Estimates for ideal, clean interfaces

Crystal	Functional	Work of separation [J/m²]
Ni2Si(101) covered by PtAl(100)	ML-r2SCAN+rVV10	3.11